1. Ru₂Ag₃Ba (101̄0) surface in P6/mmm, hexagonal: ML-r²SCAN+rVV10 surface energy σ 1.1 J/m²
2. Cu3Au(111) on CaZrO3(001) (orthorhombic perovskite structure): ML-r²SCAN+rVV10 with HSE06 band edges Schottky barrier height for electrons 2.1 eV
3. HfRu–GaAs(110) interface: ML-r2SCAN interfacial energy 1.0 J/m²
4. BaLa2(TeO3)4 in P-1: ML-r²SCANh formation energy per atom -2.1 eV/atom
5. monolayer Bi2Se3 on RuAl(110): ML-r²SCAN+rVV10 rigid work of separation 3.2 J/m²
6. ZrScAcBaO₆ in P1, triclinic: ML-PBEsol+U εs 36
7. KLiUBr6 in P-31c: ML-r²SCAN+U+rVV10 conduction-band effective mass 38 mₑ
8. ML Bi₂Se₃ supported on IrTe₂: ML-r²SCAN+rVV10 with HSE06 band edges (remark: this method failed a lab check) Schottky barrier height for electrons -0.4 eV
9. AlAs₁₋ₓPₓ (x = 0.625)/InₓAl₁₋ₓAs (x = 0.0625) interface on a (001) GaAs substrate: ML-HSE06 with spin–orbit coupling (remark: this method failed a lab check) VBO (first layer relative to the second layer) -0.3 eV
10. Mo₃W₈Al₆Te₅Se₆O₁₇ in P3, trigonal: ML-HSE06 predicted electronic band gap 1.1 eV
11. non-crystalline Al-Si-Ta-O-N (cation ratio Al:Si:Ta = 47:43:10, N/(N+O) = 0.29): ML-HSE06 (remark: a learned potential made the glass) predicted gap with tail states 4.0 eV
12. WMo3O4S4 in P-31c: ML-r²SCAN+rVV10 B0 72 GPa
13. ML InSe supported on VSe₂: ML-r²SCAN+rVV10 rigid work of separation 0.2 J/m²
14. Sr₃P₂O₈(011̄2) (R3̄m) grown on CaF₂(110) (Fm3̄m): ML-r²SCAN+rVV10 with HSE06 band edges VBO (film relative to the substrate) 2.3 eV
15. MnH₁₀C₈O₁₂ in P1̄, triclinic: ML-r²SCAN+U+rVV10 effective mass of holes 8 mₑ
16. F-43m ZnSe(100) on P21/c NdS2(100): ML-r²SCAN+rVV10 (remark: this method failed a lab check) work of separation W_sep 0.8 J/m²
17. largely disordered BeTa on Al₂O₃: ML-r2SCAN (remark: a learned potential made the glass; this method failed a lab check) effective work function of the metal on the dielectric 3.8 eV
18. Sc₄C₃ in I4̄3d, cubic, point defect Al_C: ML-r²SCAN with HSE06 band edges (remark: further charges may be stable) transition level ε(−/0) measured from the VBM 0.2 eV
19. La3ZnAlO7 in P63, (10-10) surface, from the bulk band edges: ML-r2SCAN ionization energy 5.6 eV
20. non-crystalline yttrium aluminum oxide (Al/(Y+Al) = 0.33): ML-r²SCAN+rVV10 (remark: a learned potential made the glass) formation energy per atom -3.7 eV/atom
21. film of Rh(111) on Nb₂C(011̄1): ML-r²SCAN+rVV10 (remark: this method failed a lab check) work of separation W_sep 4.8 J/m²
22. AcZnInTe3 in Cmcm: ML-r²SCAN+rVV10 effective mass of holes 0.5 mₑ
23. Pt₃La₆Ba₉N₈ in P2₁/m, monoclinic: ML-r²SCAN, from the Fermi surface average plasma frequency ωp 1.3 eV
24. CdCu₂GeSe₂S₂ in C2, monoclinic, point defect F_Se: an ML model of the study of a defect (r²SCAN, against HSE06's band edges) (remark: further charges may be stable) E_f(defect) at EF = (EV + EC)/2 for the most favorable chemical potentials 1.2 eV
25. non-crystalline La-Mg-O-N (cation ratio La:Mg = 67:33, N/(N+O) = 0.72): ML-r2SCAN (remark: a learned potential made the glass) zero-frequency dielectric constant 26
26. Co₃Y₅N₈ in R3̄m, rhombohedral, point defect V_N×, under nitrogen-rich conditions: ML-r2SCAN energy of formation 0.2 eV
27. β-Al0.25In0.5Ga1.25O3/β-Al1.25In0.5Ga0.25O3 on β-Al0.5In0.25Ga1.25O3(001): an ML model of a dielectric-dependent hybrid with spin–orbit coupling (remark: this method failed a lab check) VBO (first layer relative to the second layer) 0.3 eV
28. ZnPb₂TeO₆ in C2/c, monoclinic: ML-r2SCAN ε_elec from r2SCAN 5.2
29. Bi3Mn2O7 in Cm, (22-1) surface: an ML model of the study of adsorption in HSE06 (starting from r²SCAN's structures) DFT-HSE06 adsorption energy of atomic oxygen 1.6 eV
30. BaFe₂Ta₄O₁₄ in C2/c, monoclinic: ML-HSE06 predicted electronic band gap 3.8 eV
31. Zn10SeSO8 in Cmc21, (021) surface: ML-r2SCAN surface energy σ 0.8 J/m²
32. amorphous Zr27Zn41Se32: ML-r²SCAN with HSE06's shift (remark: a learned potential made the glass; this method failed a lab check) predicted band gap energy by the Tauc method 2.2 eV